ML-r2SCAN predicts that Na46.7Y9.2Si5.5O19.3N19.3 glass (remark: a learned potential made the glass) has a static dielectric constant of 12.
ML-r2SCAN gives crystalline ScC on an amorphous HfSiO4 substrate (remark: a learned potential made the glass) a unrelaxed work of separation of 3.2 J/m².